Output of a DFT surrogate for possibly hypothetical materials (not simulated directly):

## Sm₂PdH₆ [R3]
ML-HSE06 results
remark: 4f levels left out
predicted Eg: 0.91 eV

## amorphous Al76P24 oxynitride with 51% N
ML-r²SCAN+rVV10 results
remark: a learned potential made the glass
ρ: 3.08 g/cm^3

## Cs₂Ni₃S₄ [P6₃/mmc], interstitial H
ML-HSE06 results
remark: further charges may be stable
(0/-1) charge transition level above the VBM: 1.76 eV

## Sr₂CoAsW₅O₁₈ [I4/mmm]
ML-r²SCAN+U results
remark: without LO-TO splitting
highest phonon wavenumber at q = 0 (without LO–TO splitting): 948 cm⁻¹